ML-r²SCAN+rVV10 with HSE06 band edges gives Tl(0001)/Si$_2$N$_2$O(010) an electron barrier height of 4.14 eV.

ML-DFT (r2SCAN) gives a-Al-Ta-Zr-O-N (cation ratio Al:Ta:Zr = 43:40:17, N/(N+O) = 0.94) (remark: a learned potential made the glass) a static dielectric constant ε$_0$ of 20.3.

ML-r²SCAN+U and HSE06 predicts that Sr4LiAl3O12 in P-1 has a static relative permittivity of 14.1.

ML-DFT (r2SCAN) predicts that GaMoAu3O5 in C2/c has a bulk modulus K of 148 GPa.

ML-DFT (r2SCAN) gives a-Si$_{0.149}$B$_{0.782}$C$_{0.069}$:H (13 at.% H, 2.515 g/cc) (remark: a learned potential made the glass) a static dielectric constant ε$_0$ of 17.8.

ML-r²SCAN on a learned potential's paths predicts that calcium vacancy (V$_{\mathrm{Ca}}$) diffusion in triclinic calcium pyrophosphate (Ca$_2$P$_2$O$_7$) in P$\bar{1}$, triclinic (ion charge: 2, path: the easiest) has a migration energy ΔE$_m$ of 1.61 eV.

ML-r²SCAN and r²SCAN+rVV10 gives orthorhombic barium bismuth aluminum oxide (Ba$_2$BiAlO$_5$) in Cmc2$_1$, orthorhombic a static relative permittivity of 20.5.

ML-DFT (r2SCAN) predicts that Li3AlBi2 in Ibam (at 300 K) has an isotopically pure lattice thermal conductivity of 1.69 W m-1 K-1.

ML-DFT (r2SCAN) predicts that monoclinic yttrium palladium oxide (Y$_2$PdO$_4$) in P2/m, monoclinic has a direction-averaged phonon thermal conductivity of the isotopically pure crystal at room temperature from the Boltzmann transport equation with r2SCAN of 9.8 W m-1 K-1.

ML-RPBE gives a (01$\bar{1}$3)-oriented surface of trigonal cobalt beryllium boride (Co$_2$Be$_2$B) in P$\bar{3}$m1, trigonal a CH$_3$ adsorption energy (RPBE) of 0.41 eV.

ML-DFT (r2SCAN) predicts that tetragonal AgHgAsO4 in P-421m has an optical dielectric constant of 4.35.

ML-G0W0 with spin-orbit coupling gives Li2MgSiTe3Se in Pc an estimated band gap of 3.28 eV.

ML-r²SCAN, quasi-harmonic to first order gives tetragonal rhodium tin hydride (Rh$_3$SnH) in P4/mbm, tetragonal a r2SCAN-calculated average linear thermal expansivity at room temperature of 10.2 10⁻⁶/K.

ML-DFT (r2SCAN) predicts that a (1 1 1)-oriented surface of monoclinic tantalum tungsten nickel boride (Ta$_3$WNi$_4$B$_4$) in Pm, monoclinic has a surface energy σ of 3.13 J/m^2.

ML-DFT (r2SCAN) predicts that tetragonal aluminum silver arsenide (AlAg$_{12}$As$_3$) in P4/mmm, tetragonal has a formation energy of 0.07 eV per atom.

ML-DFT (r2SCAN) predicts that Rb2HgSnTe4 in I-42m has a bulk modulus K of 16.9 GPa.

ML-r²SCAN+rVV10 gives rhombohedral sodium strontium tantalum sulfide (NaSr$_3$TaS$_6$) in R$\bar{3}$c, rhombohedral (T/K = 300) an isotopically pure lattice thermal conductivity of 1.73 W m-1 K-1.

ML-r²SCAN+rVV10 gives a-Ga–Hf–Te (16 at.% Ga, 5 at.% Hf and 79 at.% Te) (remark: a learned potential made the glass) a Young modulus of 22.5 GPa.

ML-DFT (r2SCAN) gives tetragonal barium rhodium silicide (BaRhSi$_3$) in I4mm, tetragonal a free-carrier plasma frequency of 4.28 eV.

ML-DFT (r2SCAN) predicts that a (0 0 1)-oriented surface of tetragonal Sr$_2$MnO$_3$Br in P4/nmm, tetragonal has a WF of 5.01 eV.

ML-r²SCAN+rVV10 predicts that monoclinic Bi$_2$InTe$_2$BrCl$_4$ in C2/c, monoclinic has an effective mass of holes of 0.87 m_e.

ML-r²SCAN on a learned potential's paths gives gallium vacancy (V$_{\mathrm{Ga}}$) diffusion in cubic intermetallic CoGa$_7$ in Fm$\bar{3}$m, cubic (path: the easiest) a migration energy ΔE$_m$ of 0.30 eV.

ML-r²SCAN+rVV10 gives a (0001)-oriented surface of rhombohedral Ge$_2$SeS in R3m, rhombohedral a surface energy σ of 0.16 J/m^2.

ML-r²SCAN+rVV10 gives Ir(111) on Ta-ended Ta2N(0001) (ε-Fe2N structure) (remark: this method failed a lab check) a reversible work per unit area to separate the interface into two free surfaces of 6.59 J/m^2.